Approximate values from a learned model (not first-principles results)

Ti5Si3 contact to GaN (0001); ML-DFT (r2SCAN); interface energy: 0.38 J/m²
Ni2In contact to CdZnTe2 (110); ML-DFT (r2SCAN); interface energy: 0.45 J/m²
FePt contact to AlP (110); ML-DFT (r2SCAN); interface energy: 1.04 J/m²
LuB2 contact to GaAs (001); ML-DFT (r2SCAN); interface energy: 0.74 J/m²
Tm on BAs(001); ML-DFT (r2SCAN); interface energy: -1.77 J/m²
Ta5Si3 on GaN(000-1); ML-DFT (r2SCAN); interface energy: 2.11 J/m²
Hf on GaN(10-10); ML-DFT (r2SCAN); interface energy: -2.57 J/m²
ScRu contact to AlGaN2 (0001); ML-DFT (r2SCAN); interface energy: 0.80 J/m²
RuZn3 contact to InAlP2 (001); ML-DFT (r2SCAN); interface energy: 0.75 J/m²
PtSn contact to Si (001); ML-DFT (r2SCAN); interface energy: 0.41 J/m²
Mo8P5 contact to β-Ga2O3 (-201); ML-DFT (r2SCAN); interface energy: 1.24 J/m²
In contact to SiGe (110); ML-DFT (r2SCAN); interface energy: 0.54 J/m²
Ga contact to SiGe (001); ML-DFT (r2SCAN); interface energy: 0.69 J/m²
TiCr2 contact to Ga2AsP (110); ML-DFT (r2SCAN); interface energy: 0.31 J/m²
Mg2La contact to AlP (001); ML-DFT (r2SCAN); interface energy: -0.50 J/m²
MoNi3 contact to Ga2AsSb (001); ML-DFT (r2SCAN); interface energy: 0.68 J/m²